{"compound": "BeTiTeO6", "space_group": "P-31c", "system": "at 300 K", "method": "ML-r2SCAN+U", "κ_L (isotopically pure) [W m-1 K-1]": 10}
{"compound": "face-centered cubic wolfram", "system": "diffusion of interstitial W, path: the easiest", "method": "ML-r2SCAN on a learned potential's paths", "activation energy for migration [eV]": 0.3}
{"compound": "Sr₃Pb₂Bi₄", "space_group": "C2/c", "method": "ML-HSE", "estimated band gap [eV]": 0.0}
{"compound": "trigonal CuScS₂(112̄0) deposited on cubic Li₂Se(110)", "method": "ML-r2SCAN+rVV10 with HSE06 band edges", "VBM of the film relative to the substrate [eV]": 0.9}
{"compound": "Ca₂HfO₄", "space_group": "Pbam", "system": "Ni substitutional on Ca", "method": "ML-DD-RSH-CAM", "remark": "further charges may be stable", "(0/-1) acceptor level above the valence band [eV]": 5.2}
{"compound": "SiGe/a-P₂Zr₂O₉ interface", "method": "ML-r2SCAN with hybrid band edges", "remark": "a learned potential made the glass; this method failed a lab check", "conduction band offset (insulator relative to the semiconductor) [eV]": 2.5}
{"compound": "P-3m1 MgCl2(0001) on Fm-3m Au(100), fit 2", "method": "ML-r2SCAN+rVV10", "remark": "this method failed a lab check", "W_sep [J/m^2]": 0.4}
{"compound": "Zr3Pd4Sb4", "space_group": "I-42m", "method": "ML-r²SCAN", "shear modulus [GPa]": 45}